Formula & Space group & Case & Method & Surface energy σ [J m⁻²] \\
\hline
Cu3MgTe4 & I-42m & (0 0 1) face & ML-r2SCAN+rVV10 & 0.46 \\